formula	space group	theory	elastic constant (C12) [GPa]
orthorhombic Ga<sub>3</sub>IrNb<sub>12</sub>	Pmmm	ML-r²SCAN	125
orthorhombic Al<sub>2</sub>Sb<sub>2</sub>Sr	Pnma	ML-r²SCAN+rVV10	28
orthorhombic Ge<sub>2</sub>Rb<sub>2</sub>Rh	Cmcm	ML-r²SCAN+rVV10	14
orthorhombic Mg<sub>2</sub>Rh<sub>3</sub>Sn	Cmmm	ML-r²SCAN	79
tetragonal Ba<sub>2</sub>Cu<sub>3</sub>MgSb<sub>4</sub>	P-4m2	ML-r²SCAN+rVV10	42
tetragonal Au<sub>8</sub>In	I4/mmm	ML-r²SCAN	126
Ag2AuBr	P4/mmm	ML-r²SCAN	58
rhombohedral As<sub>3</sub>Se<sub>6</sub>Y<sub>7</sub>	R-3	ML-r²SCAN+rVV10 and r²SCAN	31